# Machine-learning estimates

[ML-DFT-r2SCAN] CoZn13 on 6H-SiC(000-1): energy per unit interface area = 1.66 J/m²
[ML-DFT-r2SCAN] interface between TiSi2 and AlGaSb2 (110): energy per unit interface area = 1.27 J/m²
[ML-DFT-r2SCAN] interface between Au2Ga and AlN (000-1): energy per unit interface area = 1.32 J/m²
[ML-DFT-r2SCAN] interface between Pt2Si and In2AsP (001): energy per unit interface area = 0.80 J/m²
[ML-DFT-r2SCAN] interface between YCu2 and Si (111): energy per unit interface area = -0.33 J/m²
[ML-DFT-r2SCAN] interface between Re2P and InP (110): energy per unit interface area = 1.41 J/m²
[ML-DFT-r2SCAN] interface between ScCo and GaN (10-10): energy per unit interface area = 0.15 J/m²
[ML-DFT-r2SCAN] IrSi on InGaAs2(001): energy per unit interface area = 1.36 J/m²
[ML-DFT-r2SCAN] interface between Ni2In3 and Ga2AsP (110): energy per unit interface area = 0.94 J/m²
[ML-DFT-r2SCAN] interface between YTe and GaSb (110): energy per unit interface area = -0.10 J/m²
[ML-DFT-r2SCAN] interface between Zr3Si2 and AlN (000-1): energy per unit interface area = 2.14 J/m²
[ML-DFT-r2SCAN] interface between Nb6C5 and SiGe (110): energy per unit interface area = 1.05 J/m²
[ML-DFT-r2SCAN] interface between Mn5Si3 and SiGe (001): energy per unit interface area = 2.63 J/m²
[ML-DFT-r2SCAN] interface between TiSi and In2AsP (001): energy per unit interface area = 0.60 J/m²
[ML-DFT-r2SCAN] interface between Au3Cu and H-terminated diamond (110): energy per unit interface area = -0.12 J/m²
[ML-DFT-r2SCAN] interface between V and ZnTe (001): energy per unit interface area = 0.85 J/m²
[ML-DFT-r2SCAN] interface between TiAl2 and α-Ga2O3 (0001): energy per unit interface area = -3.07 J/m²
[ML-DFT-r2SCAN] interface between HfB2 and InAlAs2 (110): energy per unit interface area = 1.95 J/m²
[ML-DFT-r2SCAN] interface between TiSe and AlGaN2 (10-10): energy per unit interface area = 0.51 J/m²
[ML-DFT-r2SCAN] CoSi2 on GaN(000-1): energy per unit interface area = 1.41 J/m²
[ML-DFT-r2SCAN] interface between ScB2 and InP (001): energy per unit interface area = 0.69 J/m²
[ML-DFT-r2SCAN] HfRu on SiGe(110): energy per unit interface area = 0.95 J/m²
[ML-DFT-r2SCAN] interface between PtCoO2 and Ge (001): energy per unit interface area = -1.77 J/m²
[ML-DFT-r2SCAN] interface between La and BP (110): energy per unit interface area = -1.95 J/m²